Estimated by a model fitted to DFT

[ML-r2SCAN+rVV10] P63/mmc Sr(10-10) on P21/c NdPO4(001) (remark: this method failed a lab check: work of separation): work of separation (WoS) = 1.25 J/m²
[ML-r2SCAN+rVV10] orthorhombic Ca₂Al₂O₅(110) covered by cubic ScS(100) (remark: this method failed a lab check: work of separation): work of separation (WoS) = 0.9 J/m²
[ML-r2SCAN+rVV10] P31c Ge3N4(10-10) on F-43m BeTe(110): work of separation (WoS) = 2.33 J/m²
[ML-r2SCAN+rVV10] orthorhombic NbB(001) covered by cubic TiW(110) [bcc (110)]: work of separation (WoS) = 4.81 J/m²
[ML-r2SCAN+rVV10] cubic SrTiO₃(110) covered by tetragonal YSi₂(103) (remark: this method failed a lab check: work of separation): work of separation (WoS) = 1.09 J/m²
[ML-r2SCAN+rVV10] cubic SrSe(100) covered by cubic HoHg(100) (remark: this method failed a lab check: work of separation): work of separation (WoS) = 1 J/m²
[ML-r2SCAN+rVV10] tetragonal TaO₂(100) covered by hexagonal La(0001): work of separation (WoS) = 1.9 J/m²
[ML-r2SCAN+rVV10] tetragonal CdZnTe₂(100) [zincblende (110)] covered by tetragonal Nb₅Si₃(110) (remark: this method failed a lab check: work of separation): work of separation (WoS) = 2.15 J/m²
[ML-r2SCAN+rVV10] orthorhombic Y₃Ge₅(001) covered by cubic Co₂FeAl(100): work of separation (WoS) = 4.57 J/m²
[ML-r2SCAN+rVV10] orthorhombic MoP₂(111) covered by cubic Rh(100): work of separation (WoS) = 4.37 J/m²
[ML-r2SCAN+rVV10] cubic TiRu(110) covered by orthorhombic Pd₃S(001): work of separation (WoS) = 3.54 J/m²
[ML-r2SCAN+rVV10] tetragonal CoSn₂(101) covered by cubic YAg(110): work of separation (WoS) = 2.14 J/m²